# A fitted model's guesses for possibly hypothetical materials

When the Hf6(CMn2)C2Mn3(01-15) surface (space group P-3m1) is calculated with ML-DFT (r2SCAN), the work function φ is 3.8 eV.
We ran ML-DFT (r2SCAN) on the Cr3SnC(221) surface (space group Pm-3m) and found that its work function φ is 4.2 eV.
When the Na2CdInO4(110) surface (space group P4mm) is calculated with ML-DFT (r2SCAN), the work function φ is 4.7 eV.
When the Rb5Nb5Se12(105) surface (space group I4/mmm) is calculated with ML-DFT (r2SCAN), the work function φ is 3.7 eV.